Calculated results with some random noise added

At the approximate HSE06 level, the N_O-Nb_Hf pair in monoclinic HfO2 in P21/c shows a binding energy (positive if they attract) (N_O(-1) + Nb_Hf(0) → N_O–Nb_Hf(-1)) of 0.25 eV.
According to approximate HSE06, a vacancy left by a missing Si atom in the first coordination shell of the Zr_Si substitutional defect in α-quartz SiO2 (remark: Zr_Si–v_Si(-2) can rearrange into a lower defect; Zr_Si–v_Si(-2) may not be converged; Zr_Si–v_Si can rearrange into a lower defect; the host may rearrange around v_Si(-2)) has a pair binding energy (Zr_Si(0) + v_Si(-2) → Zr_Si–v_Si(-2)) of 2.39 eV.
According to approximate HSE06, the 1NN complex of a single Sn atom replacing C with As substituting for C in diamond (remark: As_C–Sn_C(0) may not be converged) has a binding energy (positive if they attract) (As_C(0) + Sn_C(0) → As_C–Sn_C(0)) of -2.47 eV.